Y2CuO4 (I4/mmm) by ML-r2SCAN meta-GGA (remark: without LO-TO splitting) => highest zone-center phonon 593 cm⁻¹
PtCaO<sub>3</sub> (P6<sub>3</sub>mc) by ML-r2SCAN meta-GGA (remark: without LO-TO splitting) => highest zone-center phonon 642 cm⁻¹
Sb4As3 (R-3m) by ML-r2SCAN+rVV10 (remark: without LO-TO splitting) => highest zone-center phonon 199 cm⁻¹
CH<sub>6</sub>N<sub>2</sub>OS (P2<sub>1</sub>/c) by ML-HSE06 hybrid DFT (remark: without LO-TO splitting) => highest zone-center phonon 3639 cm⁻¹
KLaC<sub>2</sub>O<sub>6</sub> (C2/c) by ML-r2SCAN meta-GGA (remark: without LO-TO splitting) => highest zone-center phonon 1538 cm⁻¹
TiCaAs<sub>2</sub>O<sub>7</sub> (P2<sub>1</sub>) by ML-r2SCAN+U (remark: without LO-TO splitting) => highest zone-center phonon 924 cm⁻¹
VF<sub>4</sub> (Fdd2) by ML-PBEsol+U (remark: without LO-TO splitting) => highest zone-center phonon 793 cm⁻¹
GaAcN<sub>2</sub> (Pmmn) by ML-r2SCANh (remark: without LO-TO splitting) => highest zone-center phonon 700 cm⁻¹
Ti<sub>10</sub>SrNa<sub>2</sub>O<sub>22</sub> (P2<sub>1</sub>) by ML-r2SCANh (remark: without LO-TO splitting) => highest zone-center phonon 927 cm⁻¹
Bi<sub>2</sub>Si<sub>2</sub>O<sub>7</sub> (P1) by ML-r2SCAN meta-GGA (remark: without LO-TO splitting) => highest zone-center phonon 1029 cm⁻¹
CuSi<sub>2</sub> (I4/mcm) by ML-r2SCAN meta-GGA (remark: without LO-TO splitting) => highest zone-center phonon 391 cm⁻¹
Ag3SbF12 (P-1) by ML-PBEsol+U (remark: without LO-TO splitting) => highest zone-center phonon 640 cm⁻¹
SnCdCs<sub>2</sub>Se<sub>4</sub> (I-42m) by ML-HSEsol (remark: without LO-TO splitting) => highest zone-center phonon 245 cm⁻¹
BaCd2(AsO4)2 (R-3) by ML-HSE06 hybrid DFT (remark: without LO-TO splitting) => highest zone-center phonon 881 cm⁻¹
TiPd3O8 (Immm) by ML-r2SCAN meta-GGA (remark: without LO-TO splitting) => highest zone-center phonon 728 cm⁻¹
WTiZnBa<sub>3</sub>O<sub>9</sub> (P6<sub>3</sub>mc) by ML-r2SCANh (remark: without LO-TO splitting) => highest zone-center phonon 852 cm⁻¹